Formula & Functional & Remark & W$_{sep}$ [J m⁻²] \\
\hline
Tc(10$\bar{1}$0) (P6$_3$/mmc)/CdTe(110) (F$\bar{4}$3m) & ML-r²SCAN+rVV10 & this method failed a lab check & 1.86 \\
LaSn$_3$(111) (Pm$\bar{3}$m)/TiN(100) (Fm$\bar{3}$m), lattice match 2 & ML-r²SCAN+rVV10 & this method failed a lab check & 1.01 \\
MoSi$_2$(101) (I4/mmm)/TiN(100) (Fm$\bar{3}$m) & ML-r²SCAN+rVV10 & this method failed a lab check & 1.70 \\
BaO(100) (Fm$\bar{3}$m)/Ca$_4$Sb$_2$O(001) (I4/mmm) & ML-r²SCAN+rVV10 & this method failed a lab check & 0.77 \\
BeAl$_2$O$_4$(010) (Pnma)/CrB(010) (Cmcm), lattice match 3 & ML-r²SCAN+rVV10 & this method failed a lab check & 2.26 \\
AgAlSe$_2$(110) (I$\bar{4}$2d)/TaN(10$\bar{1}$0) (P$\bar{6}$2m) & ML-r²SCAN+rVV10 & this method failed a lab check & 2.23 \\
Pm-3m Sr3SnO(110) on Pm-3m MgAg(110) & ML-r²SCAN+rVV10 & this method failed a lab check & 0.96 \\
ZnSnF$_6$(01$\bar{1}$2) (R$\bar{3}$)/CaNb$_2$O$_6$(100) (Pbcn) & ML-r²SCAN+rVV10 & this method failed a lab check & 0.33 \\
ZrW$_2$(100) (Fd$\bar{3}$m)/BaSnO$_3$(100) (Pm$\bar{3}$m) & ML-r²SCAN+rVV10 & this method failed a lab check & 4.09 \\
Fm-3m Cu(111) on P-3m1 CaMg2N2(0001) & ML-r²SCAN+rVV10 & this method failed a lab check & 1.24 \\
Y$_2$O$_3$(110) (Ia$\bar{3}$)/CdSnP$_2$(110) (I$\bar{4}$2d) & ML-r²SCAN+rVV10 & this method failed a lab check & 0.95 \\
ZnSe(100) (F$\bar{4}$3m)/ZrO$_2$(101) (P4$_2$/nmc) & ML-r²SCAN+rVV10 & this method failed a lab check & 0.67 \\
SnO$_2$(100) (P4$_2$/mnm)/Cr$_5$B$_3$(112) (I4/mcm) & ML-r²SCAN+rVV10 & this method failed a lab check & 3.74 \\
Ir(110) (Fm$\bar{3}$m)/Ge$_4$As$_2$Te$_7$(0001) (R$\bar{3}$m) & ML-r²SCAN+rVV10 & this method failed a lab check & 2.79 \\
R-3m GaGeTe(0001) on Amm2 BaTiO3(100) & ML-r²SCAN+rVV10 & this method failed a lab check & 0.35 \\
HoAs(100) (Fm$\bar{3}$m)/MoSe$_2$(0001) (P6$_3$/mmc), lattice match 2 & ML-r²SCAN+rVV10 & this method failed a lab check & 0.43 \\
NiO(100) (Fm$\bar{3}$m)/CuRhO$_2$(01$\bar{1}$2) (R$\bar{3}$m) & ML-r²SCAN+rVV10 & this method failed a lab check & 2.07 \\
P63/mmc Ti(0001) on P63mc BeO(0001)B, fit 2 & ML-r²SCAN+rVV10 & this method failed a lab check & 2.38 \\
NiSb(10$\bar{1}$0) (P6$_3$/mmc)/RuB$_2$(110) (Pmmn) & ML-r²SCAN+rVV10 & this method failed a lab check & 2.01 \\
TiC(100) (Fm$\bar{3}$m)/PbTiO$_3$(100) (P4mm) & ML-r²SCAN+rVV10 & this method failed a lab check & 1.74 \\
Al(100) (Fm$\bar{3}$m)/Re(0001) (P6$_3$/mmc) & ML-r²SCAN+rVV10 & this method failed a lab check & 4.28 \\
Be(10$\bar{1}$1) (P6$_3$/mmc)/Ta$_2$C(10$\bar{1}$0) (P$\bar{3}$m1), lattice match 3 & ML-r²SCAN+rVV10 & this method failed a lab check & 4.32 \\
Im-3m Na(100) on I-42d CuBSe2(110) & ML-r²SCAN+rVV10 & this method failed a lab check & 0.69 \\
YSi$_2$(001) (I4$_1$/amd)/IrP$_3$(100) (Im$\bar{3}$) & ML-r²SCAN+rVV10 & this method failed a lab check & 2.19 \\